orthorhombic Ba2Al6Cu3AuO (Pmmn) / ML-r2SCAN / E_form -0.72 eV atom⁻¹
interface of InAs0.3125P0.6875 with In0.9375Al0.0625As0.6875P0.3125, pseudomorphic on InP(110) / ML-HSE06+SOC (remark: this method failed a lab check) / E_v(InAs0.3125P0.6875) - E_v(In0.9375Al0.0625As0.6875P0.3125) -0.19 eV
amorphous Ge25Se41Sn34 / ML-r2SCAN (remark: a learned potential made the glass) / static dielectric constant ε_0 32.3
monoclinic Rb3YGaAg5S7 (Cc) / ML-r2SCAN / K_0 32.7 GPa
triclinic FeSc2SnO6 (P1) / ML-r2SCAN+U (remark: without LO-TO splitting) / highest-frequency Γ mode without LO–TO splitting 643 cm^-1
tetragonal InB3P4 (I-42m), phosphorus vacancy defect / ML-HSE06 (remark: further charges may be stable) / (+1/0) thermodynamic transition level above the valence band edge 0.71 eV
Co64B27Hf9 glass / ML-r2SCAN (remark: a learned potential made the glass) / material density 9.30 g/cc
amorphous Ge24Se54S22 / ML-r2SCAN+D3 (remark: a learned potential made the glass) / energy of formation (E_form) -0.14 eV atom⁻¹
InNbO4(110)/hexagonal CdS(10-10) stack / ML-r2SCAN+rVV10 with HSE06 band edges / E_v(InNbO4) - E_v(CdS) -1.75 eV
R-3m Y2C(0001) on P21/m HfS3(001) / ML-r2SCAN+rVV10 with HSE06 band edges (remark: this method failed a lab check) / n-type barrier height -0.05 eV
Ga(010) on a WO3(010) substrate / ML-r2SCAN+rVV10 with HSE06 band edges / n-type barrier height -0.11 eV
tetragonal Ca3Au2In (P4/mmm) / ML-r2SCAN / E_form -0.73 eV atom⁻¹
tetragonal GdIn32Ga2Sb3As32 (I-4m2) / ML-r2SCAN / high-frequency dielectric constant ε_∞ (r2SCAN) 13.1
bilayer ThTe2 / ML-r2SCAN+rVV10 (remark: this method failed a lab check) / separation work 0.255 J m-2
Al(111) on a baddeleyite-type ZrO2(111) substrate / ML-r2SCAN+rVV10 with HSE06 band edges / n-type barrier height 0.95 eV
Fe3Al2Si3(001)/CuGaS2(110) stack / ML-r2SCAN+rVV10 with HSE06 band edges / E_v(Fe3Al2Si3) - E_v(CuGaS2) 0.82 eV